Estimated by a model fitted to DFT

- hexagonal Re (10-10)/β-ThCl4 (101): surrogate r2SCAN+rVV10 (remark: this method failed a lab check: work of separation) work of separation W_sep 0.7 J m⁻²
- orthorhombic YGe3 (010)/cubic SrMg (110): surrogate r2SCAN+rVV10 work of separation W_sep 2.1 J m⁻²
- C15 PrMg2 (110)/tetragonal InGaSb2 (100) [zincblende (110)]: surrogate r2SCAN+rVV10 (remark: this method failed a lab check: work of separation) work of separation W_sep 1.9 J m⁻²
- spinel Mg2GeO4 (111)/palmierite-type Ba3V2O8 (0001): surrogate r2SCAN+rVV10 work of separation W_sep 2 J m⁻²